Neural-network predictions for possibly hypothetical materials.

ML-DFT-HSE06 run on Cs2K4OTe2 (P-3m1) finished: predicted band gap E_g = 2.6 eV
ML-DFT-r2SCAN run on B4Be4H21Li (I-4) finished: electronic part of the relative permittivity (ε_el) = 2.4
ML-r²SCAN+rVV10 run on Nb2GaC (0001) [P63/mmc] on SrSi6N8 (110) [Imm2], fit 2 (remark: this method failed a lab check) finished: interfacial work of separation = 3.3 J/m2
ML-DFT-r2SCAN run on Bi3CoO12Si2 (Cmmm), neutral O vacancy defect, O-rich finished: formation energy E_f = 0.7 eV
ML-DFT-r2SCAN run on Mg2N3Sb (C2/c) finished: electron band mass = 0.26 m_e
ML-DFT-r2SCAN run on HfPdZr4 (P4/mcc) finished: bulk modulus = 108 GPa
ML-r²SCAN+rVV10 run on Ir3Ge7 (110) [Im-3m] on SnO (001) [P4/nmm] (remark: this method failed a lab check) finished: interfacial work of separation = 0.9 J/m2
ML-DFT-r2SCAN run on Ir4NaSb12 (Im-3), (6 1 1) surface finished: surface formation energy = 0.9 J/m2
an ML model of a dielectric-dependent hybrid+SOC run on β-In0.5Ga1.5O3/β-AlIn0.5Ga0.5O3 on β-In0.25Ga1.75O3(−201) (remark: this method failed a lab check) finished: valence-band offset (β-In0.5Ga1.5O3 minus β-AlIn0.5Ga0.5O3) = 0.1 eV
ML-r²SCAN+rVV10 run on HgPtSb (I4mm) finished: plasma frequency ω_p = 6.0 eV
ML-r²SCAN on a learned potential's paths run on GaLaMg2Si (I4mm), La diffusing interstitially, path: the easiest finished: migration energy ΔE_m = 0.8 eV
ML-r²SCAN+rVV10 with HSE06 band edges run on Pm-3m ScAl3(110) on Pnma BiF3(101) (remark: this method failed a lab check) finished: n-type Schottky barrier = 1.2 eV